Within ML-r2SCAN+rVV10, La$_{4}$C$_{3}$F (space group Cmmm) is found to have a bulk modulus B$_{0}$ of 80 GPa.
Within ML-r2SCAN, the (001) surface of HfMoCo (space group Imma) is found to have an E$_{surf}$ of 2.66 J/m^2.
Within ML-r2SCAN, Cs$_{3}$GeBr$_{7}$ (space group P4/mbm) (remark: without LO-TO splitting) is found to have a maximum zone-center phonon frequency (no LO-TO splitting) of 244 cm^-1.
Ta$_{5}$V$_{7}$O$_{30}$ (space group Pm) was studied in ML-r2SCAN, where its r2SCAN-calculated ε$_{inf}$ equals 4.46.
Within ML-r2SCAN, Sc$_{2}$OsCd (space group Fm$\bar{3}$m) is found to have a rigidity modulus of 44.7 GPa.
the ZrSi$_{2}$(010) [Cmcm]/BeO(0001)B [P6$_{3}$mc] interface, coincidence cell 2 was studied in ML-r2SCAN+rVV10 (remark: this method failed a lab check), where its work of separation per unit area equals 1.71 J/m^2.
a SbI$_{3}$(0001) [R$\bar{3}$]/MgO(100) [Fm$\bar{3}$m] heterostructure was studied in ML-r2SCAN+rVV10 with HSE06 band edges, where its valence band offset E$_{v}$(film) − E$_{v}$(substrate) equals 0.14 eV.
The (10-1) surface of Li3Mn3O8 (space group C2/c) was studied in an ML model of the study of adsorption in HSE06 (starting from r2SCAN+rVV10's structures), where its CO adsorption energy (HSE06) equals -0.71 eV.
the junction between Zn$_{x}$Cd$_{1-x}$Se (x = 0.5) and InAs$_{1-x}$P$_{x}$ (x = 0.875), (001) orientation, at the in-plane lattice constant of GaAs was studied in ML-HSE06+SOC (remark: this method failed a lab check), where its valence band offset E$_{v}$(first layer) − E$_{v}$(second layer) equals -0.50 eV.
the Zr$_{5}$Te$_{4}$(110) [I4/m]/ScPtSb(110) [F$\bar{4}$3m] interface was studied in ML-r2SCAN+rVV10 with HSE06 band edges (remark: this method failed a lab check), where its Schottky barrier height for electrons equals 0.86 eV.
The point defect Pt$_{\mathrm{Mg}}$ in ordered Mg$_{0.2}$Cd$_{0.8}$Te (space group I$\bar{4}$m2) was studied in ML-HSE06 (remark: further charges may be stable), where its charge-state transition level (0/+) referenced to the VBM equals 0.19 eV.
YbSc$_{3}$(BO$_{3}$)$_{4}$ (space group P$\bar{1}$) was studied in ML-r2SCAN, where its high-frequency dielectric constant equals 3.67.
Within ML-r2SCAN+rVV10, LaSbSe (space group P4/nmm) is found to have a rigidity modulus of 40.5 GPa.
melt-quenched amorphous aluminum-carbon-nitrogen (46 at.% Al, 19 at.% C and 35 at.% N, mass density 2.568 g cm⁻³) was studied in ML-r2SCAN+rVV10 (remark: a learned potential made the glass), where its modulus of elasticity in tension equals 257 GPa.
Within ML-r2SCAN+rVV10 with HSE06 band edges, the MoC(10$\bar{1}$1) [P$\bar{6}$m2]/CuInTe$_{2}$(110) [I$\bar{4}$2d] interface (remark: this method failed a lab check) is found to have a Schottky barrier height for electrons of 0.32 eV.
Within an ML model of a dielectric-dependent hybrid+SOC, BiY0.75Al0.25O3/NaNb0.25Ta0.75O3 on SrTiO3(001) (remark: this method failed a lab check) is found to have a valence band offset E$_{v}$(first layer) − E$_{v}$(second layer) of 1.20 eV.
monolayer α-In2Se3 (octahedral In down) on WSi2(110) was studied in ML-r2SCAN+rVV10 with HSE06 band edges (remark: this method failed a lab check), where its Schottky barrier height for electrons equals -0.48 eV.
melt-quenched amorphous Si$_{28.3}$Zn$_{7.5}$O$_{64.2}$ was studied in ML-r2SCAN with HSE06's shift (remark: a learned potential made the glass; this method failed a lab check), where its predicted optical gap E$_{opt}$ from Tauc extrapolation equals 5.14 eV.
SrNdAlGeO6 (space group P21/m) was studied in ML-r2SCAN (remark: 4f levels left out), where its predicted E$_{g}$ equals 4.38 eV.
Within ML-r2SCAN+rVV10 with HSE06 band edges, Sn(100) on SrF2(110) (fluorite structure) is found to have a Schottky barrier height for electrons of 3.90 eV.
In(101) on PbWO4(001) (scheelite structure) was studied in ML-r2SCAN+rVV10 (remark: this method failed a lab check), where its interface separation energy equals 0.39 J/m^2.
Within ML-r2SCAN+rVV10, Mg4Se3S (space group P21212) (remark: without LO-TO splitting) is found to have a maximum zone-center phonon frequency (no LO-TO splitting) of 356 cm^-1.
SrPdPaS$_{3}$ (space group Cmcm) was studied in ML-r2SCAN, where its predicted E$_{g}$ equals 0.00 eV.
the HfO$_{2}$/Cu$_{3}$Pb interface was studied in ML-r2SCAN (remark: a learned potential made the glass; this method failed a lab check), where its metal gate effective work function equals 4.18 eV.
Within ML-r2SCAN, the (0001) surface of Sr$_{2}$PtIn$_{2}$As$_{3}$ (space group P$\bar{6}$m2) is found to have an E$_{surf}$ of 0.85 J/m^2.
the a-SiO$_{2}$/a-HfO$_{2}$ interface with Ge–C oxide interlayer (cation ratio 75:25) was studied in ML-r2SCAN (remark: a learned potential made the glass; this method failed a lab check; the HfO2 is largely crystalline), where its gate threshold voltage shift equals -0.186 V.
the junction between Zn$_{x}$Cd$_{1-x}$Se (x = 0.25) and In$_{0.0625}$Ga$_{0.9375}$As$_{0.875}$P$_{0.125}$, (001) orientation, at the in-plane lattice constant of GaAs was studied in ML-HSE06+SOC (remark: this method failed a lab check), where its valence band offset E$_{v}$(first layer) − E$_{v}$(second layer) equals -0.62 eV.
Within ML-r2SCAN+rVV10, amorphous Si62Al26Ta8B4 oxynitride with 45% N (remark: a learned potential made the glass) is found to have a modulus of elasticity in tension of 154 GPa.
ordered Ge$_{0.25}$Si$_{0.75}$C (space group I$\bar{4}$2m) was studied in ML-HSE06, where its predicted E$_{g}$ equals 2.55 eV.
Within ML-r2SCAN with HSE06 band edges, the point defect C$_{\mathrm{N}}$ in MgMoN$_{2}$ (space group P6$_{3}$/mmc) (remark: further charges may be stable) is found to have a charge-state transition level (-/0) referenced to the VBM of 0.01 eV.
A neutral O vacancy in Mg2Ge3O8 (space group P4332) (O-rich) was studied in ML-r2SCAN, where its E$_{form}$ equals 4.89 eV.
the junction between InP and GaAs$_{1-x}$P$_{x}$ (x = 0.0625), (110) orientation, at the in-plane lattice constant of Al$_{0.9375}$Ga$_{0.0625}$As was studied in ML-HSE06+SOC (remark: this method failed a lab check), where its conduction band offset E$_{c}$(second layer) − E$_{c}$(first layer) equals 0.11 eV.